# Output of a DFT surrogate for materials that may not exist

[ML-r²SCAN] Sc3NbV2GaO11 (P21): high-frequency relative permittivity = 6.14
[ML-HSE] MnGe2O4·2H2O (C2/c): high-frequency relative permittivity = 2.86
[ML-r²SCAN] GaTeBr (Pbca): electronic contribution to the dielectric constant from r2SCAN = 5.57
[ML-r2SCAN+U and HSE06] CoCr2O4 (I41/amd): high-frequency relative permittivity = 4.66
[ML-HSE06+D3] ZnScPS (R3m): high-frequency relative permittivity = 8.01
[ML-HSE] RbBrF4 (I4/mcm): high-frequency relative permittivity = 2.17
[ML-r²SCAN] MgSi10C10 (C2/m): electronic contribution to the dielectric constant from r2SCAN = 6.98
[ML-HSE] Cu2VO3(AsO4) (Cm): high-frequency relative permittivity = 3.88